# ML estimates for possibly hypothetical materials (not calculations)

ML-r²SCAN+rVV10 gives bilayer TaZrTe2 (remark: this method failed a lab check) a work of separation of 0.459 J m-2.